Estimates, from a fitted model

# ML-estimated Debye temperature θ_D [K]
Ta2V3.36Si0.64 | 380